# Surrogate-model predictions for possibly hypothetical materials

ML-r2SCAN with HSE06 band edges run on hexagonal perovskite Ba3MgSb2O9, substitutional Li impurity at the Mg site, in the growth that favours it most (remark: further charges may be stable) finished: formation energy at the VBM for charge state -1 = 2.29 eV